Values estimated by a neural network for materials that may not exist

We ran ML-r2SCAN with HSE06's shift on amorphous Hf71Cu21Y8 oxide (remark: a learned potential made the glass; this method failed a lab check) and found that its predicted Tauc gap is 4.38 eV. We ran ML-r2SCAN with HSE06's shift on amorphous Sb<sub>15</sub>P<sub>11</sub>Al<sub>74</sub> (remark: a learned potential made the glass; this method failed a lab check) and found that its predicted Tauc gap is 1.60 eV. We ran ML-r2SCAN with HSE06's shift on amorphous Si<sub>0.72</sub>K<sub>0.28</sub>O<sub>1.053</sub>N<sub>0.351</sub> (remark: a learned potential made the glass; this method failed a lab check) and found that its predicted Tauc gap is 5.25 eV. We ran ML-r2SCAN with HSE06's shift on amorphous Ge<sub>23</sub>Te<sub>57</sub>S<sub>20</sub> (remark: a learned potential made the glass; this method failed a lab check) and found that its predicted Tauc gap is 0.75 eV. We ran ML-r2SCAN with HSE06's shift on amorphous Mg52Ta42La6 oxide (remark: a learned potential made the glass; this method failed a lab check) and found that its predicted Tauc gap is 5.03 eV. When amorphous 70ZrO<sub>2</sub>–19HfO<sub>2</sub>–11SiO<sub>2</sub> (mol%) is calculated with ML-r2SCAN with HSE06's shift (remark: a learned potential made the glass; this method failed a lab check), the predicted Tauc gap is 5.21 eV. We ran ML-r2SCAN with HSE06's shift on amorphous 78.8TeO<sub>2</sub>–18.2Nb<sub>2</sub>O<sub>5</sub>–3Ta<sub>2</sub>O<sub>5</sub> (mol%) (remark: a learned potential made the glass; this method failed a lab check) and found that its predicted Tauc gap is 3.61 eV. When amorphous Bi49Y34Al17 oxide is calculated with ML-r2SCAN with HSE06's shift (remark: a learned potential made the glass; this method failed a lab check), the predicted Tauc gap is 3.42 eV. When amorphous In61K26Ni13 oxide is calculated with ML-r2SCAN with HSE06's shift (remark: a learned potential made the glass; this method failed a lab check), the predicted Tauc gap is 2.28 eV. When amorphous W39Mo31Te30 oxide is calculated with ML-r2SCAN with HSE06's shift (remark: a learned potential made the glass; this method failed a lab check), the predicted Tauc gap is 3.69 eV. We ran ML-r2SCAN with HSE06's shift on amorphous As<sub>27</sub>Ga<sub>19</sub>Se<sub>54</sub> (remark: a learned potential made the glass; this method failed a lab check) and found that its predicted Tauc gap is 1.47 eV. When amorphous 70.8Nb<sub>2</sub>O<sub>5</sub>–17.9Ta<sub>2</sub>O<sub>5</sub>–11.3TiO<sub>2</sub> (mol%) is calculated with ML-r2SCAN with HSE06's shift (remark: a learned potential made the glass; this method failed a lab check), the predicted Tauc gap is 4.17 eV. We ran ML-r2SCAN with HSE06's shift on amorphous Ge<sub>17</sub>Ga<sub>11</sub>Sn<sub>72</sub> (remark: a learned potential made the glass; this method failed a lab check) and found that its predicted Tauc gap is 0.37 eV. We ran ML-r2SCAN with HSE06's shift on amorphous 77.3TeO<sub>2</sub>–19.6La<sub>2</sub>O<sub>3</sub>–3.1Al<sub>2</sub>O<sub>3</sub> (mol%) (remark: a learned potential made the glass; this method failed a lab check) and found that its predicted Tauc gap is 3.80 eV. We ran ML-r2SCAN with HSE06's shift on amorphous 38.3Al<sub>2</sub>O<sub>3</sub>–58.2SiO<sub>2</sub>–3.5B<sub>2</sub>O<sub>3</sub> (mol%) (remark: a learned potential made the glass; this method failed a lab check) and found that its predicted Tauc gap is 6.24 eV. When amorphous Si64P36 oxide is calculated with ML-r2SCAN with HSE06's shift (remark: a learned potential made the glass; this method failed a lab check), the predicted Tauc gap is 7.72 eV.